- HfSb₄W₃ (Pm3̄m): ML-r²SCAN predicted electronic band gap 0.00 eV
- F₄Zr (P2₁/c): ML-r²SCAN+rVV10 predicted electronic band gap 6.17 eV
- Zr3Ga5Rh3O18 (Cmmm): ML-r²SCAN+U predicted electronic band gap 1.64 eV
- BaCuNiSr (R3m): ML-r²SCAN predicted electronic band gap 0.00 eV